Surrogate-model predictions

formula	symmetry	system	theory	result
wurtzite ZnO	P63mc	interstitial H next to interstitial Na	ML-predicted HSE06	pair binding energy at total charge +2 -0.33 eV
wurtzite AlN	-	Fe on the Al site paired with Li on the Al site	surrogate HSE06	binding energy of the pair in charge state -3 -1.01 eV